Estimates, from a fitted model

For each compound: ML-estimated refractive index; ML-estimated melting point T_m [K]; ML-estimated formation enthalpy [eV/atom]
PrLu3I12 (praseodymium lutetium iodide) = 2.14 1091 -1.5
Be2Cu(AsS4)2 = 2.48 887 -0.47
Ag2WO2F4 = 1.75 655 -1.9
NaYb(SiO3)2 = 1.65 1834 -3.2
Eu3LuAs2O11 = 1.91 1836 -2.9
Mg0.43Ni0.57O = 2.05 2398 -2.1
MnHgTe2I = 3.15 905 -0.37
Li3CrPCS7 = 2.22 932 -0.8
Fe2Ca3TeO9 = 2.13 1812 -2.4
Zn2Cd(PO4)2 = 1.68 1304 -2.3
FS2SbSr = 3.09 1116 -1.9
SrBr2O6 = 1.69 776 -0.8
FeSBr7 = 2.23 409 -0.36
Fe3Rh2F15 = 1.78 974 -2.2
Si0.5Ge0.5O2 = 1.62 1429 -2.6
Li2TbI5 (lithium terbium iodide) = 2.07 854 -1.5